Output of a DFT surrogate for known or invented materials (not first-principles results).

Calculations on Sc₇B₈O₃ in #166 with ML-r2SCAN yield an estimated electronic band gap of 0.00 eV.